Rough figures, taken from calculations and perturbed at random

[approximate HSE06] wurtzite gallium nitride (No. 186), scandium–magnesium defect pair (Sc_Ga–Mg_Ga): binding energy (positive if they attract) (Fermi level at the conduction band's bottom) = 0.02 eV
[approximate HSE06] 4H-silicon carbide, titanium–oxygen defect pair (Ti_Si–O_C): binding energy (positive if they attract) (Fermi level at the valence band's top) = 1.26 eV
[approximate HSE06] monoclinic hafnium oxide (No. 14), yttrium–scandium defect pair (Y_Hf–Sc_Hf): binding energy (positive if they attract) (Sc_Hf(0) + Y_Hf(0) → Sc_Hf–Y_Hf(0)) = 0.84 eV